ML-r²SCAN predicts that Ta4N5 [I4/m] has a reflectance (λ = 450 nm) of 57 %.

ML-r²SCAN predicts that MoSiTa2 [P4_2/nbc, #133] has a reflectance (λ = 450 nm) of 55 %.